Estimates for ideal, clean interfaces

Calculations on a TiAlN2 (001) [rock salt (100)]/LiTl (100) junction with estimated r²SCAN+rVV10 yield an interfacial work of separation of 1.32 J/m2.
Calculations on a palladium (111)/nickel disilicide (111) junction with estimated r²SCAN+rVV10 yield an interfacial work of separation of 4.13 J/m2.
Calculations on I4mm Pb2ZrTiO6(110) [perovskite (100)] on Pnma BaH2(100) with estimated r²SCAN+rVV10 yield an interfacial work of separation of 1.71 J/m2.
With estimated r²SCAN+rVV10, we obtain for a Ca3AsN (100)/thallium hexachloroplatinate (110) junction an interfacial work of separation of 1.28 J/m2.
With estimated r²SCAN+rVV10, we obtain for a bcc tungsten (110)/lithium chloride (100) junction (remark: this method failed a lab check: work of separation) an interfacial work of separation of 0.35 J/m2.
With estimated r²SCAN+rVV10, we obtain for a V2GaC (0001)/NdPt2 (110) junction an interfacial work of separation of 4.07 J/m2.
Calculations on a Cu3Sn (100)/iron platinum (101) junction with estimated r²SCAN+rVV10 yield an interfacial work of separation of 3.31 J/m2.
Calculations on a tantalum nitride (10-10) [P-62m]/Mg4Ta2O9 (0001) junction with estimated r²SCAN+rVV10 (remark: this method failed a lab check: work of separation) yield an interfacial work of separation of 2.17 J/m2.
With estimated r²SCAN+rVV10, we obtain for a Ti2GaN (0001)/Gd2BiO2 (001) junction an interfacial work of separation of 3.28 J/m2.
With estimated r²SCAN+rVV10, we obtain for a divanadium carbide (111)/tantalum hemicarbide (01-11) junction an interfacial work of separation of 4.48 J/m2.
Calculations on an indium monotelluride (111)/hexagonal molybdenum disulfide (0001) junction with estimated r²SCAN+rVV10 (remark: this method failed a lab check: work of separation) yield an interfacial work of separation of 0.37 J/m2.
Calculations on an yttrium orthosilicate (11-1)/gallium telluride (20-1) junction with estimated r²SCAN+rVV10 yield an interfacial work of separation of 0.38 J/m2.
With estimated r²SCAN+rVV10, we obtain for a PtIn2 (110)/niobium ditelluride (20-1) junction an interfacial work of separation of 0.83 J/m2.
With estimated r²SCAN+rVV10, we obtain for a CaIn2P2 (10-12)/sodium selenide (111) junction an interfacial work of separation of 0.47 J/m2.
With estimated r²SCAN+rVV10, we obtain for an iron diarsenide (101)/lanthanum copper oxyselenide (100) junction an interfacial work of separation of 1.09 J/m2.
Calculations on a gadolinium orthogallate (001)/Si3Ge (112) [diamond structure (110)] junction with estimated r²SCAN+rVV10 yield an interfacial work of separation of 2.09 J/m2.
With estimated r²SCAN+rVV10, we obtain for an indium fluoride (0001)/chromia (0001) junction an interfacial work of separation of 1.41 J/m2.
With estimated r²SCAN+rVV10, we obtain for a Ru2B3 (10-12)/chromium antimonide (10-10) junction an interfacial work of separation of 2.54 J/m2.
With estimated r²SCAN+rVV10, we obtain for Cmcm ZrGe2(010) on Pm-3m Sr3BiN(110) (remark: this method failed a lab check: work of separation) an interfacial work of separation of 1.13 J/m2.
With estimated r²SCAN+rVV10, we obtain for a tin monosulfide (100)/SrNiF6 (11-20) junction an interfacial work of separation of 1.01 J/m2.
Calculations on a cubic tantalum nitride (100)/sodium antimonide (0001) junction with estimated r²SCAN+rVV10 (remark: this method failed a lab check: work of separation) yield an interfacial work of separation of 0.64 J/m2.
Calculations on a LaMg3 (110)/YRh2 (110) junction with estimated r²SCAN+rVV10 yield an interfacial work of separation of 3.13 J/m2.
With estimated r²SCAN+rVV10, we obtain for a scandium vanadate (110)/zinc oxide (11-20) junction an interfacial work of separation of 0.74 J/m2.
Calculations on a titanium nitride (100)/tin selenide (111) [Cmcm] junction with estimated r²SCAN+rVV10 (remark: this method failed a lab check: work of separation) yield an interfacial work of separation of 0.91 J/m2.